Task: estimate the ML-r2SCAN result for a (100)-oriented surface of Cl2 O1 Sr2 [Ibam].
Answer: specific surface energy 0.35 J/m^2

Q: What does ML-r2SCAN give for a (11-20)-oriented surface of Sc₃Sr₄Cu intermetallic [R-3m]?
A: The specific surface energy is 0.55 J/m^2.

Task: estimate the ML-r2SCAN result for the (120) surface of Zn2InTaN4 [Pmn21].
Answer: specific surface energy 1.19 J/m^2

Task: estimate the ML-r2SCAN result for the (103) surface of Ra2ZrO4 [I4/mmm].
Answer: specific surface energy 1.00 J/m^2

Task: estimate the ML-r²SCAN+D4 result for the (111) surface of GaSI [P21/c].
Answer: specific surface energy 0.19 J/m^2

Q: What does ML-r²SCAN+U give for a (11-1)-oriented surface of magnesium tungstate (MgWO₄) [P2/m]?
A: The specific surface energy is 0.67 J/m^2.

Task: estimate the ML-r²SCAN+rVV10 result for a (001)-oriented surface of C₆H₂₀N₃O₈P [P2₁].
Answer: specific surface energy 0.25 J/m^2

Q: What does ML-r2SCAN give for a (010)-oriented surface of lanthanum tantalum nitride (La₃Ta₃N₈) [Pc]?
A: The specific surface energy is 1.49 J/m^2.